Calculated results with some random noise added

Within approximate HSE06, a nearest-neighbor pair of a Sr_Hf substitution and La at a Hf site in o-HfO2 in Pca21 is found to have an association energy for La_Hf(-1) + Sr_Hf(-2) → La_Hf–Sr_Hf(-3) of 0.06 eV.

The F_O-F_O complex in beta-Ga2O3 in C2/m was studied in approximate HSE06, where its complex binding energy for total charge +2 equals -0.31 eV.

Within approximate HSE06, Ca at an Al site paired with a Si atom occupying an Al site in α-Al2O3 is found to have a binding energy (positive if they attract) (Ca_Al(-1) + Si_Al(+1) → Ca_Al–Si_Al(0)) of 0.6 eV.

Within approximate HSE06, substitutional B on the Si sublattice next to interstitial O in 4H-SiC (remark: B_Si–O_i(+1) can rearrange into a lower defect; B_Si–O_i can rearrange into a lower defect) is found to have a binding energy (positive if they attract) (B_Si(0) + O_i(+1) → B_Si–O_i(+1)) of 1.89 eV.